{"formula": "CuInPt2Ru2Th4", "sg": "#24", "xc": "ML-DFT (r2SCAN)", "elastic shear modulus [GPa]": 33}
{"formula": "MnO36Sr24Zr5", "sg": "#147", "xc": "ML-DFT (r2SCAN)", "estimated electronic band gap [eV]": 2.8}
{"formula": "β-Al0.75In0.25GaO3/β-Al0.75Ga1.25O3 on β-Al1.25Ga0.75O3(−201)", "xc": "an ML model of a dielectric-dependent hybrid + spin-orbit coupling", "remark": "this method failed a lab check", "CBO (second layer relative to the first layer) [eV]": 0.2}
{"formula": "BeHCl3", "sg": "P-1", "xc": "ML-r²SCAN+U+rVV10", "electron effective mass [m_e]": 0.8}